compound	symmetry	theory	remark	result
monoclinic SbPS₄	P2₁/c, No. 14	ML-r²SCAN+rVV10	-	volumetric mass density 3.18 g/cc
SrGdGaB2O7	Cmm2	ML-DFT-r2SCAN	-	highest longitudinal piezoelectric charge constant d 2.6 pC/N
triclinic CaGa₂Bi₄Se₇S₃	P1, No. 1	ML-r²SCAN+rVV10	-	average volume per atom 26.6 Å³/atom
monoclinic CsBr₂	C2/m, No. 12	ML-r²SCAN+rVV10 shifted to the HSE06 gap	-	direct contribution to the absorption coefficient at 589 nm 0.0 per μm
non-crystalline Bi₀.₅₃Pb₀.₃₉In₀.₀₈O₁.₃₀₅	-	ML-r²SCAN+rVV10	a learned potential made the glass	average distance between bonded atoms 2.260 Å
rhombohedral NaAg₂PuCl₆	R3̄, No. 148	ML-r²SCAN+rVV10	-	energy offset of the next same-spin conduction band 0.04 eV
rhombohedral CoBiNi₂O₆	R3, No. 146	ML-r²SCAN+U and HSE06	-	elastic constant C33 250 GPa
orthorhombic Ca₄RuSn₈	Pmm2, No. 25	ML-DFT-r2SCAN	-	minimum Drude plasma frequency over polarization directions 1.99 eV